# Machine-learning estimates for possibly hypothetical materials

Ag(111)/CoGe(100) by ML-r2SCAN+rVV10 (remark: this method failed a lab check) → work of separation W_sep 2.24 J/m²
HoHg(100)/PrMg₂(100) by ML-r2SCAN+rVV10 (remark: this method failed a lab check) → work of separation W_sep 2.09 J/m²
Ti₂O₃(0001)/CdCN₂(112̄0) by ML-r2SCAN+rVV10 (remark: this method failed a lab check) → work of separation W_sep 1.80 J/m²
Ca₂Si(100)/AlSb(110) by ML-r2SCAN+rVV10 (remark: this method failed a lab check) → work of separation W_sep 1.23 J/m²